Neural-network predictions (not calculations).

At the ML-r2SCAN level, Li4HfTi3Se4N4 in Aea2 shows a conduction-band effective mass of 0.8 mₑ.
At the ML-r2SCAN level, Ba2Ca(BO3)2 in C2/m shows a conduction-band effective mass of 0.8 mₑ.
According to ML-r2SCAN, ZnNbF6 in Pnma has a conduction-band effective mass of 18 mₑ.
According to ML-r2SCAN, magnesium hexafluorozirconate (MgZrF6) in Fm-3m has a conduction-band effective mass of 12 mₑ.
At the ML-HSE06 level, GaCr3VSe8 in R3m shows a conduction-band effective mass of 0.9 mₑ.
At the ML-r2SCAN+rVV10 level, BeGaSiP3 in Cc shows a conduction-band effective mass of 0.4 mₑ.
According to ML-HSE06 with spin-orbit coupling where it matters, over all directions, Pb2Ti3SiO10 in Pc has a conduction-band effective mass of 2.0 mₑ.
At the ML-r2SCAN level, BaSr2Rh6F24 in I-4 shows a conduction-band effective mass of 10 mₑ.
At the ML-r2SCAN+rVV10 level, C8H2Mn2O6 in R-3 shows a conduction-band effective mass of 10 mₑ.
According to ML-r2SCAN, LiMgIrO4 in Imma has a conduction-band effective mass of 4 mₑ.
At the ML-r2SCAN level, Fr2NaMnH6 in P-3m1 shows a conduction-band effective mass of 1.6 mₑ.
At the ML-r2SCAN+rVV10 level, Ga4CuAsP2S10N6 in P1 shows a conduction-band effective mass of 1.8 mₑ.
According to ML-r2SCAN, Ba2CuZn2P3 in P63/mmc has a conduction-band effective mass of 0.5 mₑ.
According to ML-r2SCAN, Li3AlGaP11 in P-4m2 has a conduction-band effective mass of 0.5 mₑ.
At the ML-r2SCAN+rVV10 level, Cs2UPaCl12 in C2/m shows a conduction-band effective mass of 18 mₑ.
According to ML-r2SCAN+rVV10, BaSnNbN3 in P21/c has a conduction-band effective mass of 0.8 mₑ.